ML estimates for real and hypothetical materials:

formula & space group & method & conduction-band spin-splitting coefficient α [eV Å] \\
\hline
BaSrSnO$_{4}$ & P2$_{1}$ & ML-r²SCAN + SOC & 0.0682 \\
Sr2RuH6 & Fm-3m & ML-r²SCAN + SOC & 0.0000 \\